None of the values below was calculated or measured; each is a machine-learned estimate of what the named method would yield. Some random noise has been added.

Going by ML-predicted HSE06, the total binding energy (fully separated minus clustered, neutral charge states throughout) for a vacancy decorated with one In and three Al on adjacent substitutional sites in silicon should be 5.2 eV.
Within ML-predicted HSE06, the defect-pair binding energy (all species neutral, positive for attraction) for a complex of Cu at a site normally held by Si and B occupying one Ge site at nearest-neighbour separation in SiGe, ordered as zinc blende (the real alloy is random) comes to about 0.2 eV.
Entry for an interstitial vanadium atom next to interstitial Na in SiGe: ML-predicted HSE06 pair binding strength (energy by which the neutral pair lies below its separate neutral constituents) = 1.1 eV.
For a single Au atom replacing Si next to one Na atom in place of a host Ge atom in SiGe (F-43m), ML-predicted HSE06 gives the complex binding energy (sum of the two neutral formation energies minus that of the neutral pair) as 1.7 eV.
For reference, the ML-predicted HSE06 complex binding energy (sum of the two neutral formation energies minus that of the neutral pair) for vanadium substituting for Si immediately neighbouring the C-on-Si substitution in silicon is 1.9 eV.
For an extra Ru atom between lattice sites immediately neighbouring Na occupying one Ge site in SiGe, ML-predicted HSE06 gives the pairing energy (isolated neutral defects minus neutral pair, positive if bound) as 2.9 eV.
In the case of one Nb atom in an interstitial position captured by a vacant lattice site in Si (Fd-3m) (remark: all defects neutral), the defect-defect binding energy from ML-predicted HSE06 is 3.2 eV.
